Surrogate-model predictions

At the ML-predicted r2SCAN+rVV10 level, R-3m LiCoO2(10-14) on Cmc21 BaMgF4(010) shows a work of separation (WoS) of 0.9 J m-2. According to ML-predicted r2SCAN+rVV10, trigonal SiO₂(101̄0)/TlBr(110) has a work of separation (WoS) of 1.5 J m-2. At the ML-predicted r2SCAN+rVV10 level, W₂C(010)/hexagonal C(0001) shows a work of separation (WoS) of 1.1 J m-2. According to ML-predicted r2SCAN+rVV10, CoSn(202̄1)/MnIr(101) has a work of separation (WoS) of 3.3 J m-2. At the ML-predicted r2SCAN+rVV10 level, SrMg(110)/NiMnSb(110) shows a work of separation (WoS) of 2 J m-2. At the ML-predicted r2SCAN+rVV10 level, MgPd(100)/ZnIn₂Se₄(001) (remark: this method failed a lab check: work of separation) shows a work of separation (WoS) of 1.7 J m-2. At the ML-predicted r2SCAN+rVV10 level, Ni₃Se₂(112̄0)/CsCl(110) (remark: this method failed a lab check: work of separation) shows a work of separation (WoS) of 1 J m-2. At the ML-predicted r2SCAN+rVV10 level, P4/nmm TmOI(001) on R-3m Sr2NBr(10-14) shows a work of separation (WoS) of 0.4 J m-2. At the ML-predicted r2SCAN+rVV10 level, Co₂Si(001)/Pt(111) shows a work of separation (WoS) of 4.4 J m-2. At the ML-predicted r2SCAN+rVV10 level, SrH₂(001)/CuSbS₂(001) shows a work of separation (WoS) of 1.3 J m-2. According to ML-predicted r2SCAN+rVV10, NiAl(110)/Nb₃Si₂(110) has a work of separation (WoS) of 3.6 J m-2. At the ML-predicted r2SCAN+rVV10 level, V₃S(101)/LaB₆(111) shows a work of separation (WoS) of 2.6 J m-2. At the ML-predicted r2SCAN+rVV10 level, Fm-3m VN(100) on P6/mmm BaAg5(0001) shows a work of separation (WoS) of 1.3 J m-2. According to ML-predicted r2SCAN+rVV10, Sn(100)/InGaP₂(100) [zincblende (110)] (remark: this method failed a lab check: work of separation) has a work of separation (WoS) of 0.8 J m-2. At the ML-predicted r2SCAN+rVV10 level, P21/m HfTe3(001) on P4mm BaTiO3(110) (remark: this method failed a lab check: work of separation) shows a work of separation (WoS) of 0.4 J m-2. At the ML-predicted r2SCAN+rVV10 level, Tc(101̄0)/KSmS₂(0001) (remark: this method failed a lab check: work of separation) shows a work of separation (WoS) of 0.4 J m-2. At the ML-predicted r2SCAN+rVV10 level, TiRu(100)/AlP(100) (remark: this method failed a lab check: work of separation) shows a work of separation (WoS) of 3.4 J m-2. According to ML-predicted r2SCAN+rVV10, TaSb₂(201̄)/Sr₃V₂O₈(011̄2) (remark: this method failed a lab check: work of separation) has a work of separation (WoS) of 0.6 J m-2. According to ML-predicted r2SCAN+rVV10, NbB₂(101̄1)/YF₃(010) (remark: this method failed a lab check: work of separation) has a work of separation (WoS) of 0.6 J m-2. At the ML-predicted r2SCAN+rVV10 level, TaAs(103)/Ho(101̄0) shows a work of separation (WoS) of 3 J m-2. According to ML-predicted r2SCAN+rVV10, Pm-3m VTc(110) on P63/mmc BN(0001) (remark: this method failed a lab check: work of separation) has a work of separation (WoS) of 0.5 J m-2. At the ML-predicted r2SCAN+rVV10 level, Mo₂C(111)/Mg(101̄0) shows a work of separation (WoS) of 2.7 J m-2. At the ML-predicted r2SCAN+rVV10 level, Nb(100)/LaTe(100) shows a work of separation (WoS) of 2.1 J m-2. According to ML-predicted r2SCAN+rVV10, Ni₃Se₂(101̄1)/SrMg(100) has a work of separation (WoS) of 2.5 J m-2.